Within ML-r²SCAN, orthorhombic Bi2Zr3Ta [Cmmm] is found to have a reflectivity at 650 nm of 55.2 %.